Approximate values: calculated results with some random noise added.

The approximate PBE0 (-/3-) thermodynamic transition level above the valence band edge for As on Si's site next to C on O's site in α-quartz SiO2 (P3221) (remark: As_Si–C_O(-3) has rearranged away from the named sites; the host may rearrange around As_Si–C_O(-3); As_Si–C_O(-3) may not be converged; As_Si–C_O can rearrange into a lower defect) is 7.33 eV.
Note on a complex of Zr-site Al and Zr-site Ge in monoclinic zirconium dioxide: metastable (-/2-) thermodynamic transition level below the conduction band edge with approximate hybrid DFT (HSE06) is 1.3 eV.
For the work of separation W_sep of KTbS2 (0001) (R-3m) with a CaMg2N2 (0001) (P-3m1) overlayer, approximate r2SCAN+rVV10 yields 0.3 J/m^2.
Method: approximate hybrid DFT (HSE06); property: energy with respect to the main interfacial site when replacing arsenic in the first atomic layer of In0.25Ga0.75As; structure: Se incorporated on the As sublattice at the In0.25Ga0.75As-on-GaAs(001) interface (areal density 1.56 × 10¹⁴ cm⁻²); value: about -0.01 eV.
Property: pair binding energy (positive if bound) for p-type limit, EF = Ev; system: a complex of O-site F and H at an interstitial site in alpha-quartz silica (P3221); approximate hybrid DFT (HSE06) value: -0.7 eV.
Note on Sb-doped Ti at 450 K: solute segregation energy at the strongest trapping site with approximate DFT (r2SCAN) is -0.6 eV.
Q: What is the approximate DFT (r2SCAN) GB segregation energy E_seg per defect for a Σ11(113) grain boundary in Cu with O in hole 1, in a 2-fold cell? A: -0.9 eV.
Within approximate hybrid DFT (HSE06), the pair binding energy (positive if bound) for (Ge_Zr-N_O)′ formed from Ge_Zr^{×} + N_O′ for a complex of Zr-site Ge and O-site N in baddeleyite (zirconium dioxide) comes to about 0.38 eV.
Approximate hybrid DFT (HSE06) (2+/0) thermodynamic transition level above the valence band edge for Te on P's site next to a vacancy of P in zinc-blende GaP (F-43m) (remark: Te_P–v_P can rearrange into a lower defect): about 0.56 eV.
In the case of Al0.9375In0.0625N/Ga0.6875Al0.3125N, strained to AlN (10−10) (remark: this method failed a lab check: barrier for holes), the valence band offset ΔEv (positive if lower in Al0.3125Ga0.6875N) from approximate HSE06+SOC is -0.31 eV.
[approximate DFT (r2SCAN)] The lowest energy found at a separation of 4.34 Å relative to the nearest-neighbor pair (charge state +2) for a complex of In-site Ga and a vacant O site in bixbyite indium(III) oxide is 0.3 eV.
With approximate r2SCAN+rVV10 with HSE06 band edges, the conduction band offset ΔEc (positive if lower in Mo0.75W0.25Te2) for 1L-HfSeS/1L-W0.25Mo0.75Te2 is about -0.98 eV.
According to approximate DFT (r2SCAN), the E(impurity at interface) − E(impurity in bulk Ge) for P in place of Ge or Si at the interface of Si0.5Ge0.5 on Ge(001) (1.55×10¹⁴ per cm²) (remark: the alloy is an ordered stand-in) equals about -0.25 eV.
The short answer is that the approximate HSE06+SOC valence band offset ΔEv (positive if lower in AlAs) for AlP0.25As0.75/AlAs, strained to AlAs0.75P0.25 (001) is about -0.02 eV.
As for a complex of O-site S and an O interstitial in β-gallium(III) oxide (remark: S_O–O_i(+4) can rearrange into a lower defect; S_O–O_i(+4) may not be converged; the host may rearrange around S_O–O_i(+4); S_O(+4) may not be converged; the host may rearrange around S_O(+4)), the pair binding energy (positive if bound) for (S_O-O_i)^{••••} formed from S_O^{••••} + O_i^{×} with approximate hybrid DFT (HSE06) comes out at 1.3 eV.
System: B substituting for Al or Ga at the Al0.25Ga0.75As/GaAs(001) interface (areal density 0.78 × 10¹⁴ cm⁻²); functional: approximate DFT (r2SCAN); segregation energy from bulk Al0.25Ga0.75As: about 0.0 eV.
Entry for PtGe2 (110) (Pnnm) with a Zr (0001) (P63/mmc) overlayer: approximate r2SCAN+rVV10 work of separation W_sep = about 3.1 J/m^2.
The approximate DFT (r2SCAN) migration energy (Em) parallel to [0 0 1] for diffusion of the C_O-Vac_O complex in trigonal silica (P3221, α-quartz, 2- charge state) (remark: The r2SCAN search in the smaller supercell gave a path whose top lies 0.4 eV above this path's highest saddle in that same cell; In r2SCAN a form with the empty site further from the guest, or the host further rearranged, lies up to 0.8 eV below the lowest compact form; The r2SCAN search in 72 sites also met a path whose top is at only about 4.2 eV; The lowest form's or the saddle's largest moves, in the smaller cell and then in HSE06, add up to over 0.8 Å, so HSE06's value is less sure) is 4.20 eV.
